Machine-learning estimates, not calculations

ML-HSE06 gives a pair made of a phosphorus dopant on an oxygen site and a zirconium dopant on a hafnium site (PO–ZrHf) in monoclinic HfO2 a complex binding energy (positive if bound) for P_O^3+ + Zr_Hf^0 -> (P_O–Zr_Hf)^3+ of 0.12 eV.